SrIrGa$_{4}$ in No. 51 by ML-r2SCAN → plasma frequency 3.79 eV
Zr$_{3}$NiIr$_{2}$ZnAl$_{2}$ in No. 38 by ML-r2SCAN → plasma frequency 3.39 eV
YMn7Sb2Au2 in I4/mmm by ML-r2SCAN → plasma frequency 2.39 eV
HfAgSn$_{2}$ in No. 139 by ML-r2SCAN → plasma frequency 4.46 eV
TiPtCu$_{4}$ in No. 216 by ML-r2SCAN → plasma frequency 2.55 eV
BaYSe$_{2}$ in No. 160 by ML-r2SCAN+rVV10 → plasma frequency 3.39 eV
ThRh2 in P63 by ML-r2SCAN → plasma frequency 2.31 eV
FeTi$_{3}$As$_{6}$ in No. 148 by ML-r2SCAN → plasma frequency 2.06 eV
IrPt$_{3}$Sn$_{4}$ in No. 164 by ML-r2SCAN → plasma frequency 6.05 eV
TbRh₂B₂C in I4/mmm, no. 139 by ML-r2SCAN → plasma frequency 4.78 eV
Ba2HfSbAs5 in Cmc21 by ML-r2SCAN+rVV10 → plasma frequency 2.15 eV
NaMn$_{5}$Br$_{12}$ in No. 2 by ML-r2SCAN+U+rVV10 → plasma frequency 0.67 eV